Learned estimates of DFT results for known or invented materials (not first-principles results).

1. P-31c Ti6O(0001) on R-3m B6As(01-12): ML-r2SCAN+rVV10 with HSE06 band edges (remark: this method failed a lab check) φ$_{Bn}$ 1.14 eV
2. hexagonal niobium nitride (10-10)/gallium germanium telluride (0001): ML-r2SCAN+rVV10 with HSE06 band edges (remark: this method failed a lab check) φ$_{Bn}$ 1.19 eV
3. dimolybdenum carbide (010)/lead sulfide (100): ML-r2SCAN+rVV10 with HSE06 band edges (remark: this method failed a lab check) φ$_{Bn}$ -0.08 eV
4. I4/mcm CoSn2(101) on Im-3 IrAs3(100): ML-r2SCAN+rVV10 with HSE06 band edges (remark: this method failed a lab check) φ$_{Bn}$ 1.04 eV
5. Pm-3m ZrIr3(100) on Pbcn MgNb2O6(010): ML-r2SCAN+rVV10 with HSE06 band edges (remark: this method failed a lab check) φ$_{Bn}$ 1.13 eV
6. molybdenum disilicide (001)/beryllium sulfide (110): ML-r2SCAN+rVV10 with HSE06 band edges (remark: this method failed a lab check) φ$_{Bn}$ 1.65 eV
7. Fm-3m ThN(100) on Fm-3m CaTe(100): ML-r2SCAN+rVV10 with HSE06 band edges (remark: this method failed a lab check) φ$_{Bn}$ 0.01 eV
8. P6/mmm ThNi2(10-11) on Cc Cu2SiSe3(010): ML-r2SCAN+rVV10 with HSE06 band edges (remark: this method failed a lab check) φ$_{Bn}$ 0.44 eV
9. Nb$_{3}$B$_{2}$(110)/CaMg$_{2}$As$_{2}$(0001): ML-r2SCAN+rVV10 with HSE06 band edges (remark: this method failed a lab check) φ$_{Bn}$ 0.46 eV
10. Ti$_{5}$Te$_{4}$(110)/zinc-blende boron nitride (110), coincidence cell 3: ML-r2SCAN+rVV10 with HSE06 band edges (remark: this method failed a lab check) φ$_{Bn}$ 2.21 eV
11. zirconium silicon selenide (001)/silver bromide (100): ML-r2SCAN+rVV10 with HSE06 band edges (remark: this method failed a lab check) φ$_{Bn}$ 1.25 eV
12. trititanium aluminide (0001)/TaRuSb(110): ML-r2SCAN+rVV10 with HSE06 band edges (remark: this method failed a lab check) φ$_{Bn}$ 0.49 eV
13. Pm-3m ZrRh3(110) on P213 RuSi(110): ML-r2SCAN+rVV10 with HSE06 band edges (remark: this method failed a lab check) φ$_{Bn}$ 0.47 eV
14. Zr$_{3}$O(0001)/Ba$_{3}$As$_{14}$(010): ML-r2SCAN+rVV10 with HSE06 band edges (remark: this method failed a lab check) φ$_{Bn}$ 0.97 eV
15. MnGa(110)/silver indium sulfide (110): ML-r2SCAN+rVV10 with HSE06 band edges (remark: this method failed a lab check) φ$_{Bn}$ -0.05 eV
16. Pm-3m BaNbO3(110) on P63/mmc YSF(0001): ML-r2SCAN+rVV10 with HSE06 band edges (remark: this method failed a lab check) φ$_{Bn}$ 0.24 eV